Estimated by a model fitted to DFT

ML-HSE06 run on bixbyite Y2O3, W at an Y site beside a N atom occupying an O site (remark: shallow levels aren't counted) finished: E(+4/+3) − E_VBM = 0.95 eV
ML-HSE06 run on baddeleyite-type HfO2, Li on Hf's site next to O on Hf's site (remark: shallow levels aren't counted) finished: +1/0 level relative to the VBM = 1.12 eV
ML-predicted HSE06 run on silicon, single F interstitial and Pd at a site normally held by Si side by side (remark: shallow levels aren't counted) finished: ε(+1/0) above the valence band maximum = 0.62 eV
ML-predicted HSE06 run on α-SnO (P4/nmm), P on Sn's site next to W on Sn's site (remark: shallow levels aren't counted) finished: +3/+1 thermodynamic level (from VBM) = 0.03 eV
ML-estimated HSE06 run on wurtzite GaN (P63mc), Ta on the Ga sublattice immediately neighbouring La on the Ga sublattice (remark: shallow levels aren't counted) finished: energy of the +1/0 transition above the valence band top = 2.97 eV
ML-estimated HSE06 run on zinc-blende AlAs (F-43m), In_Al-Cr_i pair (remark: shallow levels aren't counted) finished: thermodynamic +2/+1 level above the valence band = 0.37 eV
ML-estimated HSE06 run on monoclinic ZrO2 (P21/c), complex of the V_Zr defect and a vacancy on the Zr sublattice at nearest-neighbour separation (remark: shallow levels aren't counted) finished: energy of the -4/-6 transition above the valence band top = 2.71 eV
ML-predicted HSE06 run on quartz-type GeO2, vacancy of Ge next to interstitial Fe (remark: shallow levels aren't counted) finished: +1/0 ionization level above the VBM = 2.61 eV
ML-estimated HSE06 run on 3C-SiC (F-43m), Cl in place of one C atom paired with N replacing a C atom (remark: shallow levels aren't counted) finished: energy of the +2/+1 transition above the valence band top = 1.95 eV
ML-estimated HSE06 run on beta-Si3N4 (P63/m), single Hf atom replacing Si in the first coordination shell of substitutional In on the Si site (remark: shallow levels aren't counted) finished: transition level above valence band (0/-1) = 0.6 eV
estimated HSE06 run on α-Al2O3 (R-3c), nearest-neighbour pair of the P_Al substitutional defect and the Cr interstitial (remark: shallow levels aren't counted) finished: thermodynamic +5/+4 level above the valence band = 0.94 eV
ML-estimated HSE06 run on crystalline InGaZnO4, with Ga and Zn ordered in rows, single Mg atom replacing In and Sn on the Ga sublattice side by side (remark: shallow levels aren't counted) finished: +1/0 ionization level above the VBM = 0.16 eV